Machine-learning estimates, not calculations

Li(110) on HoRh(111) was studied in ML-estimated r²SCAN+rVV10, where its ideal work of separation equals 2 J/m².